Estimated by a model fitted to DFT

ZrSi(111) [Cmcm] deposited on HfSe2(0001) [P-3m1] | ML-estimated r²SCAN+rVV10 (remark: this method failed a lab check: work of separation) | work per unit area to separate the interface into two free surfaces: 0.7 J/m^2